{"compound": "orthorhombic Al1 Ga2 Zr1", "space_group": "Pmmm", "method": "ML-DFT-r2SCAN", "unscreened plasma frequency [eV]": 6.17}
{"compound": "orthorhombic Ga1 Lu1 Mn1", "space_group": "Pnma", "method": "ML-DFT-r2SCAN", "unscreened plasma frequency [eV]": 2.04}